Output of a DFT surrogate for possibly hypothetical materials (not first-principles results)

ML GeS on an As(01-12) electrode
functional: ML-r²SCAN+rVV10 with HSE06 band edges
remark: this method failed a lab check
n-type barrier height: 1.3 eV

ML GaS on a Cu(110) electrode
functional: ML-r²SCAN+rVV10 with HSE06 band edges
remark: this method failed a lab check
n-type barrier height: 0.5 eV

ML Bi2Te3 on a Rh(111) electrode
functional: ML-r²SCAN+rVV10 with HSE06 band edges
remark: this method failed a lab check
n-type barrier height: -0.6 eV

ML GeSe on a ZrSiS electrode
functional: ML-r²SCAN+rVV10 with HSE06 band edges
remark: this method failed a lab check
n-type barrier height: 1.4 eV

ML MoS2 on a Cu(111) electrode
functional: ML-r²SCAN+rVV10 with HSE06 band edges
remark: this method failed a lab check
n-type barrier height: 0.5 eV

ML phosphorene on a PtTe2 electrode
functional: ML-r²SCAN+rVV10 with HSE06 band edges
remark: this method failed a lab check
n-type barrier height: 0.5 eV

ML α-In2Se3 (tetrahedral In down) on a NiAl(110) electrode
functional: ML-r²SCAN+rVV10 with HSE06 band edges
remark: this method failed a lab check
n-type barrier height: 0.6 eV

ML SnO on a Co(10-10) electrode
functional: ML-r²SCAN+rVV10 with HSE06 band edges
remark: this method failed a lab check
n-type barrier height: 1.8 eV

monolayer Sb2Te3 on CoSi2(110)
functional: ML-r²SCAN+rVV10 with HSE06 band edges
remark: this method failed a lab check
n-type barrier height: -0.1 eV

ML antimonene on a NiAl(110) electrode
functional: ML-r²SCAN+rVV10 with HSE06 band edges
remark: this method failed a lab check
n-type barrier height: 0.7 eV

ML GaTe on a Pd(111) electrode
functional: ML-r²SCAN+rVV10 with HSE06 band edges
remark: this method failed a lab check
n-type barrier height: 1.0 eV

ML SnSe2 on an IrO2(110) electrode
functional: ML-r²SCAN+rVV10 with HSE06 band edges
remark: this method failed a lab check
n-type barrier height: 0.5 eV